# Output of a DFT surrogate

1. MgZr4Zn8 (I4/mmm): ML-DFT (r2SCAN) rms Fermi velocity 3.75 ×10⁵ m/s